At the ML-r²SCAN+rVV10 level, Nb4C3S2 (space group P-3m1) shows a shear modulus μ of 65 GPa.

At the ML-r²SCAN+rVV10 level, a-SiAlGeOx (Si:Al:Ge = 56:26:18) (remark: a learned potential made the glass) shows a formation energy per atom (E_form) of -2.76 eV atom⁻¹.

According to ML-r²SCAN+rVV10, KPuCl5 (space group C2/c) has an estimated E_gap of 1.10 eV.

According to ML-r2SCAN, Ra2CdTeO6 (space group R-3m) has a hole effective mass mh* of 2.42 m₀.

At the ML model of a dielectric-dependent hybrid + spin-orbit coupling level, Sr0.5Pb0.5ZrO3/Ba0.5Ca0.5Zr0.25Hf0.75O3 on SrZr0.75Ti0.25O3(001) (remark: this method failed a lab check) shows a valence-band offset (first layer minus the second layer) of 1.38 eV.

According to ML-r2SCAN, a dilute Pd solute in Cu (space group Fm-3m) has a solution enthalpy referenced to the pure solute element of -0.33 eV.

At the ML-HSE06 level, a-MgTaSiOx (Mg:Ta:Si = 36:36:28) (remark: a learned potential made the glass) shows an estimated bandgap with tail states of 5.05 eV.

According to ML-r2SCAN, the Ta3Al8VPt20 (0001) surface (space group R3m) has a workfunction of 4.86 eV.

According to ML-BEEF-vdW, on RPBE's structures, the (0001) surface of Ni2AuGe3 (space group R-3m) has an E_ads of CO (BEEF-vdW) of -0.36 eV.

At the ML-r2SCAN level, SrZn3O4 (space group P63mc) (temperature: 300) shows a directionally averaged lattice thermal conductivity κl at 300 K for a monoisotopic composition (Peierls–Boltzmann equation, r2SCAN) of 5.3 W m-1 K-1.

At the ML-r2SCAN level, Ag8ZnAl2 (space group Immm) shows a ħω_p of 6.86 eV.

At the ML-DD-RSH-CAM level, a Cl dopant on an O site in BaZn(BO3)F (space group P-6) (remark: further charges may be stable) shows a transition level ε(0/+) measured from the VBM of 6.48 eV.

At the ML-r2SCAN level, β-Ga2O3(100) contacted by TiS shows an interface energy of -2.01 J/m2.

According to ML-r²SCAN+rVV10, trigonal SrSb2O6(11-20) deposited on fcc Pd(110) (remark: this method failed a lab check) has a work of interfacial separation of 1.84 J/m2.

According to ML-r2SCAN, Ca26Nb3Zn9Ir16 (space group P21/m) has a shear modulus μ of 25.5 GPa.

At the ML-HSE06 level, Ba9Be2Zn4O14 (space group C2/m) shows an estimated E_gap of 2.00 eV.

At the ML model of the study of adsorption in HSE06 (starting from r²SCAN+rVV10's structures) level, the Ca3Co (01-14) surface (space group P-3m1) shows an adsorption energy E_ads of CO calculated with the HSE06 hybrid functional of -1.59 eV.

At the ML-r²SCAN with HSE06's shift level, a-BTaSiOx (B:Ta:Si = 51:39:10) (remark: a learned potential made the glass; this method failed a lab check) shows an estimated optical band gap Eg from the Tauc plot of 5.08 eV.

According to ML-r2SCAN, Hf5CuAg2Bi9 (space group P-3m1) has a shear modulus μ of 23.9 GPa.

According to ML-r²SCAN+rVV10, Ca2SiO4 (space group P21/c) has a hole effective mass mh* of 5.9 m₀.

According to ML-r2SCAN, TaV5W6 (space group Immm) has an orientation-averaged linear expansion coefficient α(300 K) of 5.8 ppm/°C.

At the ML-HSE06 + spin-orbit coupling level, In0.4375Ga0.5625P/Ge on GaAs(001) (remark: this method failed a lab check) shows a conduction-band offset (second layer minus the first layer) of -0.22 eV.

At the ML-r2SCAN level, Zr6Re2Ta (space group Immm) shows a formation energy per atom of -0.09 eV atom⁻¹.

At the ML model of a dielectric-dependent hybrid + spin-orbit coupling level, a Ba0.5Pb0.5SnO3/LaSc0.5In0.5O3 heterostructure, coherently strained to (001)-oriented LaInO3 (remark: this method failed a lab check) shows a conduction-band offset (second layer minus the first layer) of 3.39 eV.

At the ML-r2SCAN level, the Ba–Sn antisite pair in BaRh4Sn6 (space group I-42m) (charge: 0) shows a total energy change on exchanging the positions of two nearby atoms of 2.76 eV.

According to ML-r²SCAN+rVV10, a neutral S vacancy in KLa2CuS4 (space group Cm) (S-rich) has a ΔEf of 4.14 eV.

At the ML-r2SCAN level, amorphous hafnium tin zirconium oxide (Sn/(Hf+Sn+Zr) = 0.3, Zr/(Hf+Sn+Zr) = 0.24) (remark: a learned potential made the glass) shows a static dielectric constant of 18.3.

At the ML-r²SCAN+rVV10 level, Na(110) in contact with N-ended Ta2N(11−21) (ε-Fe2N structure) (remark: this method failed a lab check) shows a work of separation (WoS) of 1.12 J/m2.

According to ML-r²SCAN+rVV10, orthorhombic TiGe2(111) deposited on monoclinic InGa3N4(010) [wurtzite (11-20)] (remark: this method failed a lab check) has a work of interfacial separation of 1.48 J/m2.

At the ML-HSE06 level, a-Ga–S (18 at.% Ga and 82 at.% S) (remark: a learned potential made the glass) shows an estimated band gap excluding tail states of 2.36 eV.

According to ML-r2SCAN, the K2CdTiS4 (010) surface (space group Pmn21) has an ionization energy of 4.86 eV.

According to ML-r2SCAN, the (0001) surface of Pt6Cu2Zn (space group P-31m) has a workfunction of 5.55 eV.